Machine-learning estimates, not calculations

| Formula | Functional | Work of separation [J/m²] |
|---|---|---|
| Cr3Si(100) (Pm-3n)/NbN(100) (Fm-3m) junction | surrogate r²SCAN+rVV10 | 4.05 |